Estimated by a model fitted to DFT

| crystal | theory | work of separation W_sep [J m-2] |
|---|---|---|
| cubic Pt(111) grown on hexagonal YSi₂(112̄0) | surrogate r²SCAN+rVV10 | 3.77 |